Output of a DFT surrogate for possibly hypothetical materials

According to ML-HSE06 hybrid DFT, the Mg_Sc defect in Sc₂Si₂O₇ (Fd-3m) (remark: further charges may be stable) has a transition level above valence band (0/-1) of 0.49 eV. According to ML-r2SCAN meta-GGA, KLaP4O12 (C2/m) (remark: without LO-TO splitting) has a highest zone-center phonon of 1328 cm-1. At the ML-r2SCAN+rVV10 level, the (001) surface of ScOF (Pmmn) shows an ionization potential of 8.16 eV. At the ML-r2SCAN+rVV10 level, SrHCl (P4/nmm) shows a shear modulus of 27.8 GPa. According to ML-r2SCAN meta-GGA, RhPdCuGe (F-43m) has a formation energy of -0.32 eV/atom. At the ML-HSE06 hybrid DFT level, Cs₂LiBAs₂H₂ (P-1) shows a predicted band gap of 2.24 eV. At the ML-r2SCAN+rVV10 level, HfSnCl₆ (P-31c) shows an electron effective mass of 4.1 m_e. According to ML-r2SCAN+rVV10 with HSE06 band edges, F-43m GaN(100) covered by P6₃/mmc BN(0001) has a valence offset (film less substrate) of -0.14 eV. According to ML-r2SCAN with HSE06's shift, amorphous Te56Ti33Mg11 oxide (remark: a learned potential made the glass; this method failed a lab check) has a predicted Tauc gap of 3.65 eV. According to ML-r2SCAN meta-GGA, amorphous Al79Fe15Ta6 oxide (remark: a learned potential made the glass) has a static dielectric constant of 10.1. At the ML-r2SCAN+rVV10 level, amorphous P65As16Se19 (remark: a learned potential made the glass) shows a formation energy of 0.06 eV/atom. At the ML-r2SCAN+rVV10 with HSE06 band edges level, a Pnma HfSi(110) contact on P4mm BaTiO₃(100) (remark: this method failed a lab check) shows an electron barrier of 0.19 eV. At the ML-r2SCAN meta-GGA level, the neutral Va_La defect in LaNiAl₃ (I4mm) (La-rich) shows a formation energy of 4.62 eV. According to ML-r2SCAN+U, Cs2UOCl5 (I4mm) has a shear modulus of 7.4 GPa. At the ML-r2SCAN meta-GGA level, a dilute Ga solute in W (Im-3m) shows a heat of solution from its element of 0.75 eV. According to an ML model of the study of adsorption in HSE06 (starting from r2SCAN's structures), a BaGa₂O₄(101) slab (P2₁/m) has an adsorption energy of S by HSE06 of 0.76 eV.